compound & symmetry & functional & reflectivity (633 nm) [%] \\
\hline
Pt$_{2}$P & #129 & ML-DFT-r2SCAN & 55 \\
IrAgZr$_{6}$ & #139 & ML-DFT-r2SCAN & 64 \\
V3W3Ge2 & R32 & ML-DFT-r2SCAN & 60 \\
Ga$_{2}$Zn$_{7}$Ba$_{3}$ & #166 & ML-DFT-r2SCAN & 63 \\
Mo$_{2}$BiF$_{2}$C & #123 & ML-DFT-r2SCAN & 46 \\
Rh3Bi4 & C2/m & ML-DFT-r2SCAN & 59 \\
Pt$_{27}$Ni$_{18}$Zr$_{10}$Mg$_{5}$ & #69 & ML-DFT-r2SCAN & 60 \\
ScYAs$_{2}$ & #166 & ML-DFT-r2SCAN & 41 \\
Ta2IrSi & P-3 & ML-DFT-r2SCAN & 55 \\
Fe$_{2}$Ca & #12 & ML-DFT-r2SCAN & 53 \\
La15Si9Ni10Ge6 & Cmcm & ML-DFT-r2SCAN & 49 \\
OsPdLa & #74 & ML-DFT-r2SCAN & 60 \\
Au$_{5}$Sc$_{4}$Ca & #123 & ML-DFT-r2SCAN & 50 \\
ZnPdTi & #62 & ML-DFT-r2SCAN & 57 \\
BaAgInSn2 & I-4m2 & ML-DFT-r2SCAN & 56 \\
Ni$_{2}$LaRaSb$_{2}$ & #194 & ML-DFT-r2SCAN & 40 \\
Sn$_{7}$V$_{12}$YS$_{4}$ & #194 & ML-DFT-r2SCAN & 50 \\
Ga$_{6}$PaBa & #99 & ML-DFT-r2SCAN & 60 \\
Pd$_{2}$Mo$_{8}$V$_{5}$Nb$_{5}$ & #139 & ML-DFT-r2SCAN & 64 \\
SnCo$_{2}$Ba$_{2}$ & #43 & ML-DFT-r2SCAN & 49 \\
ZnYSb & #160 & ML-r2SCAN+rVV10 & 49 \\
FeSn$_{2}$Pt$_{3}$ & #36 & ML-DFT-r2SCAN & 59 \\
Ca2Cu4BiSb3 & P-4m2 & ML-DFT-r2SCAN & 39 \\
La$_{5}$BaAs$_{6}$ & #12 & ML-r2SCAN+rVV10 & 29 \\